Hg2Pr2PtTeTl2 (P-62m, #189) by ML-DFT (r2SCAN) -> λ × ρ0 32.0 ×10⁻¹⁶ Ω m²
AgMg(110) on a ZnO(11−20) (wurtzite type) substrate by ML-r2SCAN+rVV10 -> interface distance d_int 1.86 Å
AgCu2F8Pd (C2/m, #12) by ML-DFT (r2SCAN) -> volume-normalised absorption cross-section of a small spherical particle in water over 700–1350 nm 9.8 μm²/μm³
Al3Ge4Tb2 (P4/mbm, #127) by ML-DFT (r2SCAN) -> DOS at the Fermi level 0.262 per eV per atom
Au4MoO4 (Pca21, #29) by ML-DFT (r2SCAN) -> net magnetization 0.007 T
AuC4Pt2Ti5 (P-3m1, #164) by ML-DFT (r2SCAN) -> imaginary dielectric function ε2 (interband only) at 1 eV 42.2
GdHHf7O15 (P1, #1) by ML-DFT (r2SCAN) -> elastic tensor component C13 127 GPa
AlCo3Ga4Nb3Rh4 (P-3m1, #164) by ML-DFT (r2SCAN) -> reflectivity for light of wavelength 550 nm 53.5 %
Co12La3P7Zn2 (P-6m2, #187) by ML-DFT (r2SCAN) -> Debye-averaged speed of sound 3.72 km s⁻¹
As2O7Zn2 (C2/c, #15), (001) surface, from the bulk band edges by ML-hybrid DFT (HSE06) -> electron affinity (EA) 4.52 eV
BMg2O5Sc (P2/m, #10) by ML-DFT (r2SCAN) -> conduction-band polaron binding energy 335 meV
PtRu2Y6 (Immm, #71) by ML-DFT (r2SCAN) -> imaginary dielectric function ε2 (interband only) at 5 eV 6.32